# Properties predicted by machine learning

ML-r²SCAN gives the crystalline AlW/amorphous HfSiO4 interface (remark: a learned potential made the glass) a unrelaxed work of separation of 1.64 J/m².
ML-r²SCAN with HSE06's shift predicts that amorphous Al-Ge-B-O (cation ratio Al:Ge:B = 75:16:9) (remark: a learned potential made the glass; this method failed a lab check) has an estimated Tauc gap of 4.98 eV.
ML-r²SCAN and HSE06 gives silver(II) fluoride (Cmce, No. 64) an electronic permittivity of 3.69.
ML-r²SCAN+rVV10 with HSE06 band edges gives Co(0001) on TiO2(100) (rutile structure) an electron barrier of 0.37 eV.